# Estimates from a network trained on simulations for real and hypothetical materials

[ML-r2SCAN+rVV10] Ge–Si–Se glass (42 at.% Ge, 28 at.% Si and 30 at.% Se) (remark: a learned potential made the glass): energy of formation = -0.02 eV atom⁻¹